# Machine-learning estimates for real and hypothetical materials (not first-principles results)

When SrSnSe2 (space group P21/c) is calculated with ML-r2SCAN+rVV10 shifted to the HSE06 gap, the absorption threshold for vertical transitions at α = 10 μm⁻¹ is 2.2 eV.
We ran ML-r2SCAN+rVV10 shifted to the HSE06 gap on Y4Se3S3 (space group Cm) and found that its absorption threshold for vertical transitions at α = 10 μm⁻¹ is 3.4 eV.
We ran ML-r2SCAN shifted to the HSE06 gap on CdGeSe2 (space group Pm) and found that its absorption threshold for vertical transitions at α = 10 μm⁻¹ is 2.0 eV.
We ran ML-r2SCAN+rVV10 shifted to the HSE06 gap on N20H20O6 (space group P-1) and found that its absorption threshold for vertical transitions at α = 10 μm⁻¹ is 5.1 eV.